Estimates, from a fitted model

Columns: ML-estimated Debye temperature θ_D [K]; ML-estimated room-temperature thermal conductivity [W/(m K)]; ML-estimated incompressibility [GPa]; ML-estimated ΔH_f [eV/atom]
AsRhSc | 294 7.6 139 -1.16
chromium antimonide Cr3Sb7 | 273 3.51 80 -0.07
Al0.75In0.25 | 279 139 66 0.02
Y3Fe3Sn4 intermetallic | 283 2.82 85 -0.49
lithium chromium phosphide Li2Cr3P3 | 421 6.7 70 -0.62
Sn0.92Si0.08 | 204 28.4 51 -0.01
Bi3PdRh intermetallic | 151 12.6 72 -0.25
As6BeRb4Si3 | 200 1.31 25.0 -0.49
rhenium technetium oxide Re0.05Tc0.95O2 | 571 12.6 223 -1.61
LaGe0.95Rh2P1.05 | 304 8.9 135 -1.08
CoPrSi | 304 8.2 69 -0.69
LaRu2P1.7Ge0.3 | 355 8.1 121 -1.02
AlGeTb | 358 19.6 82 -0.70
V0.8Ta0.2 | 308 15.1 178 -0.08
NiPd2 intermetallic | 321 94 184 -0.04
sodium aluminum sulfide NaAlS2 | 315 3.18 34.1 -1.47